# Learned estimates of DFT results for known or invented materials (not first-principles results)

crystal	symmetry	functional	Poisson's ratio ν
Sr₂CdZrS₅	P3̄1m	ML-DFT (r2SCAN)	0.282
In3Tl5	Cmcm	ML-DFT (r2SCAN)	0.427
Nd2LuMn3Co3O18	P42nm	ML-r²SCAN+U	0.288
CoNb₃S₆	P3̄m1	ML-r²SCAN+rVV10	0.216
Hf3CoGa2Al3	P-62m	ML-DFT (r2SCAN)	0.224
Y₃Rh₇Sn₂	R3̄m	ML-DFT (r2SCAN)	0.332
Tb₄RhCd	F4̄3m	ML-DFT (r2SCAN)	0.307
clinopyroxene CaMnGe₂O₆	-	ML-r²SCAN+U	0.296
CaCdAsF	P4/nmm	ML-DFT (r2SCAN)	0.293
Ba4Mn8Cr7FeO29	R32	ML-r²SCAN+U	0.294
AlCr₃TiSe₈	R3m	ML-DFT (r2SCAN)	0.258
Sc₄C₂SbS	P6̄m2	ML-DFT (r2SCAN)	0.225